None of the values below was calculated or measured; each is a machine-learned estimate of what the named method would yield. Some random noise has been added.

Density functional theory with ML-estimated hybrid DFT (HSE06) puts the binding energy E_b (neutral defects, isolated defects minus complex) for P on Ge's site next to interstitial Al in diamond-cubic Ge (Fd-3m) at about 0.62 eV.
What does ML-estimated hybrid DFT (HSE06) give for the interstitial-to-cluster binding energy of the defect in diamond cubic Si (#227) made by adding interstitial Mn to a dopant-vacancy complex of composition PV (remark: all defects neutral)? 3.7 eV.
The ML-estimated hybrid DFT (HSE06) E_bind (neutral defects, positive = bound) for As on Si's site next to Zn on Si's site in diamond cubic Si (Fd-3m) is 2.1 eV.
The ML-estimated hybrid DFT (HSE06) number for the binding energy Eb for neutral defects (energy released on pairing) of the platinum-cobalt pair (Pt_i–Co_Ge) in zinc-blende SiGe (F-43m, ordered alloy phase) is 1.8 eV.
Entry for a complex of Zn on the Si site and Ni on the Si site (Zn(Si)–Ni(Si)) in zinc-blende Si0.5Ge0.5 (an ordered alloy): ML-estimated hybrid DFT (HSE06) binding energy (positive if they attract) (between neutral defects) = 0.2 eV.
For the E_bind (neutral defects, energy cost of separating the pair) for the (H(Ge) + Ca(Ge)) complex in Ge, the ML-estimated hybrid DFT (HSE06) value is about 2.3 eV.
At the ML-estimated hybrid DFT (HSE06) level, the binding energy (positive if they attract) (between neutral defects) for a Zn–Au defect pair (Zn_{Si}–Auᵢ) in zinc blende Si₀.₅Ge₀.₅ (F4̄3m, #216, modeled as an ordered alloy) is 0.8 eV.
With ML-estimated hybrid DFT (HSE06), the Eb for neutral defects (positive if bound) for a complex of substitutional zinc and a gold interstitial defect in diamond-cubic Ge is 1.5 eV.
The ML-estimated hybrid DFT (HSE06) data give the binding energy Eb for neutral pair from neutral constituents (positive if bound) for the complex formed by B at an interstitial site and a Re substitutional on Si in zinc-blende Si0.5Ge0.5 (F-43m, ordered alloy structure) as 2.7 eV.
Using ML-estimated hybrid DFT (HSE06), we find that the interstitial binding energy (relative to the existing neutral cluster and a distant neutral interstitial, positive if bound) for the complex formed when the Ag interstitial joins a single AlV defect in diamond cubic silicon is 3.67 eV.
We consider diamond cubic Si (Fd-3m) containing an extra O atom between lattice sites attached to a single Sn4V defect, for which the ML-estimated hybrid DFT (HSE06) sequential binding energy (energy with which the preformed neutral cluster holds one further neutral interstitial) is about 0.61 eV.
